compound  theory  remark  predicted Eg (Tauc) [eV]
amorphous Sb17Ge15Te62S6  ML-r2SCAN with HSE06's shift  a learned potential made the glass; this method failed a lab check  0.61